monoclinic Mo3Ga3K2Se21 (P21), neutral Se vacancy defect (Vac_Se), Se-rich chemical potentials | ML-DFT (r2SCAN) | formation energy: 0.6 eV
tetragonal CoZn16Y7SiGe14 (P4/m), neutral Y vacancy defect (Vac_Y), Y-rich chemical potentials | ML-DFT (r2SCAN) | formation energy: 3.1 eV
tetragonal Li2GeVO5 (P4/nmm), neutral O vacancy defect (Va_O), O-rich chemical potentials | ML-DFT (r2SCAN) | formation energy: 3.9 eV
Sm(SeO3)Cl (Pnma), neutral Sm vacancy, Sm-rich | ML-DFT (r2SCAN) | formation energy: 14.5 eV